Formula; Symmetry; System; Method; Remark; Result
ZnSnF6(01-12) (R-3) with a P(010) (Cmce) overlayer; -; -; ML-r²SCAN+rVV10 with HSE06 band edges; -; band offset VBM(P) − VBM(ZnSnF6) 6.21 eV
PtHgZn; Pmmm; interchange of one Zn atom and one Pt atom, charge: 0; ML-r²SCAN; -; swap energy ΔE_swap for two nearby atoms 0.97 eV
BaMn2AsN2; P-1; neutral arsenic vacancy defect (v_As), As-rich; ML-r²SCAN; -; E_form 1.90 eV
Ca2LaRh9; R-3m; neutral Rh vacancy, Rh-rich; ML-r²SCAN; -; E_form 0.85 eV
amorphous Co0.91O0.09 (3.004 g/cm3); -; -; ML-r²SCAN+rVV10; a learned potential made the glass; elastic modulus (E) 261 GPa
W(110) on B-ended Mo2B(001) (CuAl2 structure); -; -; ML-r²SCAN+rVV10; this method failed a lab check; work of separation (WoS) 5.62 J m⁻²
LaRh2Ga3; Amm2; -; ML-r²SCAN; -; formation energy -0.80 eV/atom
GaSeCN; R3m; nitrogen on the selenium site (N_Se); ML-r²SCAN with HSE06 band edges; further charges may be stable; trap level E_t − E_v (0/−) 0.70 eV